Crystal	Space group	Case	Functional	Remark	Result
La$_9$B$_7$W$_{10}$Se$_{42}$O$_{12}$	No. 2	-	ML-r²SCAN	-	electronic permittivity 6.94
MoSe$_2$(0001) [P6$_3$/mmc]/Bi$_2$TeO$_6$(010) [Cmce] interface	-	-	ML-r2SCAN+rVV10 with HSE06 band edges	-	valence offset (film less substrate) 2.04 eV
(0 0 1)-oriented FeMgB$_{14}$ surface	No. 74	-	ML-r²SCAN	-	ionization energy 4.34 eV
Cmcm ScSi(010) on Fm-3m ZrO2(111)	-	-	ML-r2SCAN+rVV10 with HSE06 band edges	this method failed a lab check	electron barrier 0.60 eV
bilayer SiTe2	-	-	ML-r2SCAN+rVV10	this method failed a lab check	work of separation 0.296 J/m²
Mg6IrBi2	Immm	neutral Mg vacancy, Mg-rich	ML-r²SCAN	-	defect formation energy 0.82 eV
a-Si–Al–Zr–O–N (28.7 at.% Si, 8.3 at.% Al, 4.6 at.% Zr, 17.5 at.% O and 40.9 at.% N)	-	-	ML-r²SCAN	a learned potential made the glass	static dielectric constant 9.8
bilayer Ta2ZrTe6	-	-	ML-r2SCAN+rVV10	this method failed a lab check	work of separation 0.361 J/m²
TiPdGe/ZnO(000-1)	-	-	ML-r²SCAN	-	interface energy -1.87 J/m²
AlCdCuTe$_3$	No. 122	-	ML-r2SCAN+rVV10	-	hole mass 0.60 m_e
NiBa$_4$As$_{10}$S$_{30}$	No. 5	-	ML-r2SCAN+U	-	predicted band gap 0.88 eV
amorphous MgAlZnNi alloy (atomic ratio Mg:Al:Zn:Ni = 61:22:12:5)	-	-	ML-r²SCAN	a learned potential made the glass	formation energy -0.01 eV/atom
Cu(100) [Fm-3m] on a Bi$_2$O$_3$(010) [P2$_1$/c] substrate	-	-	ML-r2SCAN+rVV10 with HSE06 band edges	this method failed a lab check	electron barrier 0.98 eV
magnesium chloride (MgCl$_2$)	No. 225	-	ML-r²SCAN	-	mean lattice thermal conductivity with one isotope of each element at 300 K by the Boltzmann equation in r2SCAN 5.4 W/(m K)
VTh$_{12}$Se$_3$S$_{10}$	No. 160	-	ML-r²SCAN	-	phonon-limited resistivity at 300 K 63 μΩ cm
Nb$_5$Se$_4$(110) [I4/m] on top of SiO$_2$(100) [I-42d], coincidence cell 4	-	-	ML-r2SCAN+rVV10	this method failed a lab check	work of separation 1.42 J/m²
a-Si–Ta–Y–O–N (23 at.% Si, 8.2 at.% Ta, 1.6 at.% Y, 63.1 at.% O and 4 at.% N)	-	-	an ML model of a learned potential	-	density 3.64 g/cm³
Ru(10-11)/HfSe$_2$ monolayer	-	-	ML-r2SCAN+rVV10	-	unrelaxed work of separation 1.45 J/m²
ordered GeTe$_{0.25}$S$_{0.75}$	No. 2	technetium-for-germanium substitution	an ML model of the study of a defect (r2SCAN+rVV10, against HSE06's band edges)	further charges may be stable	defect's formation energy in mid-gap, under the growth that favours it 1.91 eV
amorphous CoFeB alloy (atomic ratio Co:Fe:B = 65:14:21)	-	-	ML-r²SCAN	a learned potential made the glass	formation energy 0.01 eV/atom
interface of GaAsP (P content 37.5%) with GaAs$_{0.75}$P$_{0.125}$Sb$_{0.125}$, strained to GaAs (001)	-	-	ML-HSE06 with spin–orbit coupling	this method failed a lab check	hole barrier from the first layer into the second -0.27 eV
HfBa$_2$O$_4$	No. 139	aluminum-for-hafnium substitution	ML-HSE06	further charges may be stable	transition level above valence band (0/-1) 0.79 eV
Ga5Al7O16	R3m	-	ML-r²SCAN	-	hole mass 3.6 m_e
(1 1 0)-oriented ZnCaS$_2$ surface	No. 36	-	ML-r2SCAN+rVV10	-	ionization energy 5.66 eV